According to ML-r2SCAN, Ga₄Al₂Mn (I4/mmm, no. 139) has a net spin moment of 0.00 μB per atom.